amorphous (ZrO$_2$)$_{0.429}$(ZnO)$_{0.264}$(SiO$_2$)$_{0.209}$(Ta$_2$O$_5$)$_{0.099}$ was studied in ML-r²SCAN+rVV10 (remark: a learned potential made the glass), where its formation energy equals -3.0 eV/atom.
Within ML-r²SCAN+rVV10, amorphous (Al$_2$O$_3$)$_{0.361}$(Nb$_2$O$_5$)$_{0.279}$(HfO$_2$)$_{0.361}$ (remark: a learned potential made the glass) is found to have a formation energy of -3.2 eV/atom.
Within ML-r²SCAN+rVV10, amorphous Sn$_7$Ge$_8$Te$_{11}$Se$_{74}$ (remark: a learned potential made the glass) is found to have a formation energy of -0.1 eV/atom.
Within ML-r²SCAN+rVV10, amorphous (SiO$_2$)$_{0.605}$(ZnO)$_{0.267}$(TiO$_2$)$_{0.103}$(B$_2$O$_3$)$_{0.026}$ (remark: a learned potential made the glass) is found to have a formation energy of -2.7 eV/atom.
amorphous Si$_{0.52}$Y$_{0.48}$O$_{0.637}$N$_{0.748}$ was studied in ML-r²SCAN+rVV10 (remark: a learned potential made the glass), where its formation energy equals -2.4 eV/atom.
amorphous (Al$_2$O$_3$)$_{0.6}$(TiO$_2$)$_{0.4}$ was studied in ML-r²SCAN+rVV10 (remark: a learned potential made the glass), where its formation energy equals -3.2 eV/atom.
Within ML-r²SCAN+rVV10, amorphous (SiO$_2$)$_{0.71}$(CaO)$_{0.197}$(B$_2$O$_3$)$_{0.093}$ (remark: a learned potential made the glass) is found to have a formation energy of -3.0 eV/atom.
amorphous Ta68Ti24Te8 oxide was studied in ML-r²SCAN+rVV10 (remark: a learned potential made the glass), where its formation energy equals -2.9 eV/atom.
Within ML-r²SCAN+rVV10, amorphous Si48B20Mg17Al15 oxynitride with 44% N (remark: a learned potential made the glass) is found to have a formation energy of -2.1 eV/atom.
amorphous Si75Ba15B5Al5 oxynitride with 69% N was studied in ML-r²SCAN+rVV10 (remark: a learned potential made the glass), where its formation energy equals -1.7 eV/atom.
amorphous (Al$_2$O$_3$)$_{0.493}$(SiO$_2$)$_{0.418}$(HfO$_2$)$_{0.09}$ was studied in ML-r²SCAN+rVV10 (remark: a learned potential made the glass), where its formation energy equals -3.2 eV/atom.
Within ML-r²SCAN+rVV10, amorphous C59B29Si12 at 1.927 g/cm³ (remark: a learned potential made the glass) is found to have a formation energy of 0.5 eV/atom.